# Estimates from a network trained on simulations for materials that may not exist

Task: estimate the ML-r2SCAN+rVV10 result for CaCd3O3Cl5 (Pmn21).
Answer: formation energy from the elements -1.57 eV per atom

Q: What does ML-r2SCAN+rVV10 with HSE06 band edges give for SrO(100) on a TeO₂(110) substrate, coincidence cell 3?
A: The hole barrier from SrO into TeO₂ is 0.15 eV.